Rough figures, taken from calculations and perturbed at random

approximate HSE06 predicts that La substituting for Zr next to Mg substituting for Hf in HfZrO4 (Pc, monoclinic) (ordered mixed crystal) (remark: the host may rearrange around La_Zr–Mg_Hf(+1); the host may rearrange around La_Zr–Mg_Hf(0)) has a transition level above valence band (+1/0) of 0.66 eV.

approximate HSE06 gives Si substituting for Hf next to a N interstitial in monoclinic HfO2 a transition level above valence band (+5/+3) of 0.68 eV.

approximate HSE06 gives C substituting for N next to Ca substituting for Al in wurtzite AlN a transition level above valence band (-1/-2) of 2.79 eV.

approximate HSE06 gives N substituting for O in rutile GeO2 (P4_2/mnm, tetragonal) (remark: the host may rearrange around N_O(+4)) a transition level above valence band (+4/0) of 0.23 eV.